According to ML-HSE06 hybrid DFT, ErIrO<sub>3</sub> (space group Pnma, orthorhombic) has a high-frequency relative permittivity of 6.05.
According to ML-r2SCAN meta-GGA, Y<sub>8</sub>Sc<sub>23</sub>CrO<sub>48</sub> (space group P2, monoclinic) has a high-frequency dielectric constant ε<sub>∞</sub> (r2SCAN) of 4.24.
According to ML-r2SCAN meta-GGA, KMgICl<sub>2</sub> (space group P2<sub>1</sub>, monoclinic) has a high-frequency dielectric constant ε<sub>∞</sub> (r2SCAN) of 2.89.
At the ML-HSE06, on the structure from r2SCAN level, CsCu<sub>2</sub>VSe<sub>4</sub> (space group P-1, triclinic) shows an ion-clamped dielectric constant from the HSE06 hybrid functional of 5.64.
At the ML-r2SCAN meta-GGA level, HgZn2Te3 (space group Cc) shows a high-frequency dielectric constant ε<sub>∞</sub> (r2SCAN) of 9.3.
According to ML-r2SCAN meta-GGA, TiNb<sub>2</sub>SbTe<sub>6</sub> (space group Fmm2, orthorhombic) has a high-frequency dielectric constant ε<sub>∞</sub> (r2SCAN) of 20.8.
According to ML-HSE06, on the structure from r2SCAN, Cs2Rb3BeBO5 (space group P-1) has an ion-clamped dielectric constant from the HSE06 hybrid functional of 2.70.
At the ML-r2SCAN meta-GGA level, SiPO<sub>3</sub>N (space group P1, triclinic) shows a high-frequency relative permittivity of 2.63.